compound & theory & free energy of segregation to grain boundaries [eV] \\
\hline
Ti dissolved in Ni at 450 K & ML-r2SCAN & -0.4 \\